To the reader: each result here is what a machine-learned model estimates the named functional would give, not a calculation or measurement. Some random noise has been added.

Here the dopant segregation energy (best interface site relative to the semiconductor interior, negative if the interface is preferred) for the H_i defect at the boundary between Si(001) and a film of Tl (remark: an idealized interface) is given by surrogate r2SCAN as -1.6 eV.
Q: What is the surrogate HSE06 binding energy (neutral pair relative to its separate neutral parts, positive if bound) for a pair of adjacent defects in germanium comprising the Sb_Ge substitutional defect and an interstitial Cu atom? A: 0.5 eV.
In surrogate HSE06, the defect-pair binding energy associated with the V_Mo defect in the first coordination shell of P occupying one Mo site in bulk 2H-MoS2 (remark: all defects neutral) is 0.8 eV.
According to surrogate r2SCAN, the segregation energy per atom (most stable interface position minus a position inside the semiconductor) for the Mg_Si substitutional defect at the Zr5Te4/Si(001) interface (remark: an idealized interface) equals -2.7 eV.
Q: What is the surrogate r2SCAN segregation energy per atom (most stable interface position minus a position inside the semiconductor) for the Er5Si3/Si(111) interface with interstitial W (remark: an idealized interface)? A: -2.11 eV.
Q: What is the surrogate HSE06 pair binding strength (energy by which the neutral pair lies below its separate neutral constituents) for Br at a site normally held by Se and Re on the Zn sublattice in adjacent positions in the zinc-blende ZnSe lattice? A: 0.18 eV.
When the first-neighbour pair formed by Zr substituting for Ga and substitutional Bi on the Sb site in GaSb is treated with surrogate HSE06, the neutral-pair binding energy is about 0.39 eV.
We consider the Sr_In substitutional defect paired with an interstitial Ti atom at nearest-neighbour distance in InP, for which the surrogate HSE06 pairing energy (isolated neutral defects minus neutral pair, positive if bound) is 1.9 eV.
Surrogate r2SCAN predicts the segregation energy for the Mo_i defect at the boundary between Si(001) and a film of amorphous Hf0.5Zr0.5O1.45N0.36 (remark: an idealized interface; a learned potential made the glass) to be about -0.38 eV.
System: substitutional Te on the S site and the Pt interstitial side by side in zinc-blende ZnS; functional: surrogate HSE06; neutral binding energy (referenced to the two isolated neutral defects, positive if pairing is favoured): 0.3 eV.
Density functional theory with surrogate HSE06 puts the neutral-pair binding energy for a single Ni atom replacing In in the first coordination shell of an interstitial Ta atom in zinc-blende InP at 2.24 eV.
When the Co interstitial and an extra C atom between lattice sites in adjacent positions in the Cu2O (Pn-3m) lattice is treated with surrogate HSE06, the pair binding energy (energy of the isolated neutral defects minus that of the neutral pair) is 2.2 eV.
If you need the bulk-to-interface transfer energy (dopant energy at the best interface site minus that in the semiconductor) for an interstitial Zr atom at the buried interface of Ti3Pt5-covered Si(110) (remark: an idealized interface), surrogate r2SCAN gives -2.8 eV.
